# Surrogate-model predictions

ML-r2SCAN+rVV10 predicts that 3R-stacked bilayer WS2 (remark: this method failed a lab check) has a work of adhesion of 0.344 J/m^2.
ML-r2SCAN+rVV10 gives In2PaLi2S6 (space group No. 12) a me* of 0.84 mₑ.
ML-r²SCAN gives Ti3Ir deposited on β-Ga2O3(001) a specific interface energy γi of -3.00 J/m^2.
ML-HSE06 + spin-orbit coupling gives GaP/In0.3125Al0.6875As on InP(110) (remark: this method failed a lab check) a valence band offset (GaP relative to In0.3125Al0.6875As) of 0.18 eV.
ML-r2SCAN+rVV10 with HSE06 band edges predicts that Ta at the Mo position (Ta_Mo) in molybdenum(IV) selenide (space group No. 160) (remark: further charges may be stable) has a (0/+) donor level above the valence band of 0.01 eV.
ML-HSE predicts that Ti on Hf's site in HfSnO4 (space group Cmmm) (remark: further charges may be stable) has a (0/+) donor level above the valence band of 0.21 eV.
ML-r²SCAN predicts that a dilute Co solute in Sn (space group I41/amd) has a heat of solution with respect to the pure elemental solute of 1.30 eV.
ML-r2SCAN+rVV10 gives La5Ge2Sb (space group No. 55) an estimated band gap of 0.00 eV.
ML-r2SCAN+rVV10 predicts that In2AgAsSe2 (space group No. 119) has an effective mass of holes of 0.63 mₑ.
ML-r2SCAN+rVV10 predicts that the Mg25Co2I48 (01-12) surface (space group No. 160) has a surface energy γ of 0.23 J/m^2.
ML-r²SCAN predicts that the (010) surface of Ca2La2Pd3 (space group Pm) has a r²SCAN ΔE_ads(H) of -0.78 eV.
ML-r²SCAN predicts that the Zr6CNb2 (2 1 1) surface (space group No. 136) has an electron work function of 3.49 eV.
ML-r²SCAN predicts that the Ga6Mg2Y (11-21) surface (space group No. 191) has an electron work function of 4.05 eV.
ML-r2SCAN+rVV10 with HSE06 band edges predicts that a film of chromium(110) on thorium dioxide (111) (fluorite structure) has a ΦBn of 1.69 eV.
ML-r²SCAN gives non-crystalline Si0.83Ca0.17O1.83 (remark: a learned potential made the glass) a zero-frequency dielectric constant of 5.31.
ML-r2SCAN+rVV10 gives cubic niobium monoxide (100) with an orthorhombic platinum tetrafluoride (110) overlayer (remark: this method failed a lab check) an interfacial work of separation of 4.74 J/m^2.